Output of a DFT surrogate (not first-principles results)

When monoclinic Ba5SrS6 (C2/m) is calculated with ML-HSE, the electronic contribution to the dielectric constant is 4.31.
We ran ML-HSE on rhombohedral CuScTe2 (R3m) and found that its electronic contribution to the dielectric constant is 10.7.
When monoclinic Gd2WO6 (P2/c) is calculated with ML-r²SCAN, the high-frequency dielectric constant ε∞ (r2SCAN) is 4.66.
We ran ML-r²SCAN on cubic LiSiB (F-43m) and found that its electronic contribution to the dielectric constant is 11.4.